Estimates for ideal, clean interfaces

crystal; method; remark; work of separation [J/m²]
I-42m Cu2ZnGeSe4(101) on Imma Zn2SnO4(010) [spinel (110)]; ML-r2SCAN+rVV10; -; 1.04
MgBe₂N₂(0001)/BaF₂(111) interface; ML-r2SCAN+rVV10; -; 0.47
CrO₂(100)/NaO(101̄0) interface; ML-r2SCAN+rVV10; this method failed a lab check: work of separation; 1.79
Cr₃C(010)/NbB(010) interface; ML-r2SCAN+rVV10; -; 5.56
ThN(110)/BaAg₅(0001) interface; ML-r2SCAN+rVV10; -; 1.8
hexagonal La(0001)/hexagonal Co(0001) interface; ML-r2SCAN+rVV10; -; 3.29
Sr₂Si(001)/MnTiO₃(011̄2) interface; ML-r2SCAN+rVV10; -; 1.3
PdSi(011)/Co₂Si(101) interface; ML-r2SCAN+rVV10; -; 3.62
fcc Co(110)/TlF(001) interface; ML-r2SCAN+rVV10; this method failed a lab check: work of separation; 1.02
Ca-terminated CaTiO₃(010) (orthorhombic perovskite type)–TiAl(101) interface; ML-r2SCAN+rVV10; this method failed a lab check: a work of adhesion's change between two substrates; 1.11
Li₃PO₄(110) (lithiophosphate type)–Zn(0001) interface; ML-r2SCAN+rVV10; this method failed a lab check: a work of adhesion's change between two substrates; 0.39
LaZn₅(0001)/NbSe₂(0001) interface; ML-r2SCAN+rVV10; -; 1.36
Fm-3m MgS(100) on Pm-3m SrTiO3(100); ML-r2SCAN+rVV10; -; 0.74
Fm-3m Ni(110) on R-3m NaErS2(0001); ML-r2SCAN+rVV10; this method failed a lab check: work of separation; 1.07
V(100)/Cu₃Al(001) interface; ML-r2SCAN+rVV10; -; 3.45
Rh₂P(110)/bcc W(111) interface; ML-r2SCAN+rVV10; -; 4.46
InGaN₂(010) [wurtzite (10-10)]/rhombohedral CuAlO₂(112̄0) interface; ML-r2SCAN+rVV10; -; 1.42
PbWO₄(001) (scheelite type)–La(111) interface; ML-r2SCAN+rVV10; this method failed a lab check: a work of adhesion's change between two substrates; 1.41
TaNi₃(100)/Cr₃C(010) interface; ML-r2SCAN+rVV10; -; 5.59
ZrIr₃(110)/Pd₂B(110) interface; ML-r2SCAN+rVV10; -; 3.57
Mo(111)/Bi₂O₂Te(101) interface; ML-r2SCAN+rVV10; this method failed a lab check: work of separation; 2.59
Pm-3m ZrRu(110) on P63/mmc MoS2(0001); ML-r2SCAN+rVV10; this method failed a lab check: work of separation; 1.59
ZrMo₂(100)/FePd(001) interface; ML-r2SCAN+rVV10; -; 4.86
Hf(0001)/Pd₅B₂(100) interface; ML-r2SCAN+rVV10; -; 4.33
CoSi(111)/HfTe₂(0001) interface; ML-r2SCAN+rVV10; -; 1.17
P63/mmc Cd(0001) on P63/mmc La(0001); ML-r2SCAN+rVV10; -; 1.73
TiSi(001)/Y₃Ge₅(010) interface; ML-r2SCAN+rVV10; -; 1.76
Pm-3n Nb3Te(100) on Fd-3m Si(110); ML-r2SCAN+rVV10; this method failed a lab check: work of separation; 3.23
NbRu(110)/GaP(110) interface; ML-r2SCAN+rVV10; this method failed a lab check: work of separation; 2.68
Ni(110)/InI(010) interface; ML-r2SCAN+rVV10; this method failed a lab check: work of separation; 1.72
YCu₅(0001)/ScNi₂(111) interface; ML-r2SCAN+rVV10; -; 4.23
Pm-3m HoTl(111) on Fd-3m C(100); ML-r2SCAN+rVV10; this method failed a lab check: work of separation; 3.28